ML estimates for possibly hypothetical materials:

## interface between CaGe<sub>2</sub> and CdTe(110)
ML-DFT-r2SCAN results
interfacial energy σ: -0.71 J/m2

## interface between BaGe and α-Ga<sub>2</sub>O<sub>3</sub>(0001)
ML-DFT-r2SCAN results
interfacial energy σ: -2.28 J/m2